Estimates for ideal, clean interfaces

cubic FeNi3(111) on trigonal SrZn2As2(0001) was studied in ML-predicted r2SCAN+rVV10 (remark: this method failed a lab check: work of separation), where its interfacial work of separation equals 2.1 J/m^2.
hexagonal Ho(10-10) on β-Lu2Si2O7(110) was studied in ML-predicted r2SCAN+rVV10 (remark: this method failed a lab check: work of separation), where its interfacial work of separation equals 1.4 J/m^2.
Within ML-predicted r2SCAN+rVV10, tetragonal PaAs2(001) on orthorhombic CoB(210) is found to have an interfacial work of separation of 2.2 J/m^2.
a Cu3Au(111)/Al-terminated Ti2AlC(0001) stack was studied in ML-predicted r2SCAN+rVV10 (remark: this method has passed no lab check, and failed one on pairs that react), where its interfacial work of separation equals 3.1 J/m^2.